Estimates from a network trained on simulations for known or invented materials.

Within ML-r2SCAN, quasi-harmonic to first order, Rb2Ca2UO6 (space group C2/m) is found to have a mean linear thermal expansion coefficient at 300 K from r2SCAN of 14.7 ×10⁻⁶ K⁻¹. an YSc6Zn5Ni3Ir(10-12) slab (space group P63/mmc) was studied in ML-r2SCAN, where its surface energy γ equals 1.44 J/m2. CuZr12Sn3O32 (space group I-43m) was studied in ML-r2SCAN (remark: without LO-TO splitting), where its highest-frequency Γ mode without LO–TO splitting equals 743 cm-1. V_Zn migration in ZnPtRh2O6 (space group Cmmm) (path: the easiest) was studied in ML-r2SCAN on a learned potential's paths, where its migration energy barrier equals 0.68 eV. Ta-Si-La-O-N glass (cation ratio Ta:Si:La = 51:33:16, N/(N+O) = 0.4) was studied in ML-HSE06 (remark: a learned potential made the glass), where its predicted band gap (tail states included) equals 3.44 eV. Within ML-HSE06 + spin-orbit coupling, the MgSe/Zn0.75Mg0.25S0.25Se0.75 interface (substrate: InP(001)) (remark: this method failed a lab check) is found to have an electron barrier from MgSe into Zn0.75Mg0.25S0.25Se0.75 of -0.42 eV. Fm-3m NaF(100) on P42/mnm FeGa3(101) was studied in ML-r2SCAN+rVV10 with HSE06 band edges, where its hole barrier from NaF into FeGa3 equals -5.32 eV. Within ML-PBEsol, Mn2PGe3 (space group Cmmm) is found to have a ρ(300 K) of 41.3 μΩ·cm. MgCoNiGa (space group F-43m) was studied in ML-r2SCAN, where its plasma frequency equals 4.29 eV. A single tin impurity atom in body-centered cubic Ta was studied in ML-r2SCAN, where its ΔH_sol (elemental solute reference) equals -0.36 eV. amorphous Ge22As23Se36Sb19 was studied in ML-r2SCAN+D3 (remark: a learned potential made the glass), where its E_form equals -0.05 eV per atom. CsTh2AsP2 (space group P-3m1) was studied in ML-HSE06 with spin-orbit coupling, where its predicted band gap Eg equals 0.99 eV. a LaAgGa6(112) slab (space group P4/mmm) was studied in ML-r2SCAN, where its E_vac − EF equals 4.19 eV. Co on Ga's site in AgGaGeS4 (space group I-42d) was studied in ML-DD-RSH-CAM (remark: further charges may be stable), where its (+/0) defect level above the top of the valence band equals 0.02 eV. 1L-SnS2 in contact with Cu3Au (111) was studied in ML-r2SCAN+rVV10, where its unrelaxed interfacial cleavage energy equals 1.33 J/m2. Pm-3m YB6 (110)/Fm-3m YN (100) was studied in ML-r2SCAN+rVV10 with HSE06 band edges (remark: this method failed a lab check), where its φBn equals -0.21 eV.